According to ML-r²SCAN and r²SCAN+rVV10, Zn2P2Te6 [R-3] has a low-frequency dielectric constant of 22.8.
At the ML-r²SCAN+rVV10 level, cubic MgAg(100)/cubic TiN(100), lattice match 2 (remark: this method failed a lab check) shows a work per unit area to separate the interface into two free surfaces of 1.24 J m-2.
According to ML-r²SCAN+rVV10, trigonal Cs2PtC2(10-10)/cubic PbTe(100) (remark: this method failed a lab check) has a work per unit area to separate the interface into two free surfaces of 0.27 J m-2.
According to ML-DFT-r2SCAN, the GaP(110)/RuSb interface has an interfacial energy of 0.68 J m-2.
At the ML-r²SCAN with HSE06's shift level, a-Y0.64B0.36O1.5 (remark: a learned potential made the glass; this method failed a lab check) shows a predicted band gap energy by the Tauc method of 5.94 eV.
At the ML-r²SCAN+rVV10 level, triclinic Ca12In7Ag14Bi2As15 [P-1] shows a G of 30.2 GPa.
At the ML-DFT-r2SCAN level, ZnSi9C9 [P3m1] (temperature: 300) shows an isotope-pure κ_ph at room temperature, averaged over directions (BTE, r2SCAN) of 119 W/(m K).
At the ML-DFT-r2SCAN level, rhombohedral Ni4Ag2Hg3Pb3S12 [R3] (remark: without LO-TO splitting) shows a maximum zone-center phonon frequency (no LO-TO splitting) of 339 1/cm.
At the ML-DFT-HSE06 level, hexagonal Rb4Mg3Cl10 [P-62m] shows a predicted band gap of 6.14 eV.
At the ML-DFT-HSE06 level, V on Ge's site in BaGe2O5 [Cmce] (remark: further charges may be stable) shows an acceptor level (0/−1) above E_v of 3.14 eV.
At the ML-r²SCAN+rVV10 with HSE06 band edges level, a film of bcc W(110) on orthorhombic Sc2Te3(001) (remark: this method failed a lab check) shows an electron Schottky barrier of 0.13 eV.
At the ML-r²SCAN+U+rVV10 level, tetragonal Li2MoBr2O4 [I4/mmm] shows a hole effective mass of 1.44 m_0.
According to an ML model of the study of adsorption in HSE06 (starting from r²SCAN's structures), trigonal La2InBi6 (01-11) [P-3m1] has a H2O adsorption energy (HSE06) of -0.63 eV.
At the ML-DFT-r2SCAN level, cubic TiWCo4 [F-43m] shows an incompressibility of 222 GPa.
According to ML-DFT-r2SCAN, monoclinic TiV2Pd8 (211) [C2/m] has a vacuum work function of 4.58 eV.
According to ML-DD-RSH-CAM, F vacancy in B2GeO4F2 [Pnma] (remark: further charges may be stable) has an acceptor level (0/−1) above E_v of 7.92 eV.
At the ML-DFT-r2SCAN level, a film of Zr3Fe on a-HfO2 (remark: a learned potential made the glass; this method failed a lab check) shows an EWF of 3.49 eV.
According to an ML model of a dielectric-dependent hybrid + SOC, SrTiO3/La0.5Y0.5Al0.25Sc0.75O3 on K0.5Ag0.5TaO3(001) (remark: this method failed a lab check) has an E_v(SrTiO3) - E_v(La0.5Y0.5Al0.25Sc0.75O3) of 0.33 eV.
At the ML-DFT-r2SCAN level, orthorhombic Ti5Ga [Cmmm] shows an incompressibility of 111 GPa.
At the ML-r²SCAN+rVV10 level, rhombohedral Ni3Hg2S2 [R-3m] shows a G of 28.7 GPa.
At the ML-HSE06 + SOC level, GaAs1−xSbx (x = 0.6875)/Al0.4375Ga0.5625As0.25Sb0.75 grown on InP(001) (remark: this method failed a lab check) shows an E_c(Al0.4375Ga0.5625As0.25Sb0.75) - E_c(GaAs0.3125Sb0.6875) of 0.40 eV.
According to ML-DFT-r2SCAN, a film of Y on a-Al2O3, with 2 O/nm² at the interface (remark: a learned potential made the glass) has an unrelaxed work of adhesion of 4.05 J m-2.
At the ML-DFT-r2SCAN level, a-SiO2/(P,Ca)O_x/a-HfO2 (P:Ca = 75:25 in the interlayer) (remark: a learned potential made the glass; this method failed a lab check; the HfO2 is largely crystalline) shows a ΔV_th of -0.546 V.
According to ML-r²SCAN with HSE06 band edges, Li on Zn's site in Zn2Sn2SbAs3 [C2] (remark: further charges may be stable) has an acceptor level (0/−1) above E_v of 0.02 eV.
According to ML-r²SCAN+rVV10, trigonal MgCl2(0001)/cubic SrTiO3(100) (remark: this method failed a lab check) has a work per unit area to separate the interface into two free surfaces of 0.30 J m-2.
At the ML-DFT-r2SCAN level, Ba2Cd2H11IrRu [Pc] shows a G of 21.7 GPa.
According to ML-r²SCAN+rVV10, triclinic CaLaAgS3 [P-1] has a hole effective mass of 1.20 m_0.
At the ML-r²SCAN with HSE06 band edges level, the point defect V(Cu) in monoclinic Cu2MgSiS4 [Pc] (in the growth environment that most promotes this defect) (remark: further charges may be stable) shows a defect formation energy at mid-gap of -0.39 eV.
According to ML-DFT-r2SCAN, the AlGaAs2(001)/RuGa interface has an interfacial energy of 0.88 J m-2.
According to ML-DFT-r2SCAN, the point defect V(Ca)[0] in orthorhombic Ca2NiRh [Amm2] (under calcium-rich conditions) has a formation energy E_f of 2.45 eV.
At the ML-r²SCAN+U level, monoclinic Te2AgNi2V2O8(AsO4) [P21/c] shows a ΔH_f of -1.57 eV per atom.
According to ML-HSE06 + SOC, In0.3125Al0.3125Ga0.375P/In0.5Ga0.5As on GaAs(001) (remark: this method failed a lab check) has an E_v(In0.3125Al0.3125Ga0.375P) - E_v(In0.5Ga0.5As) of -0.76 eV.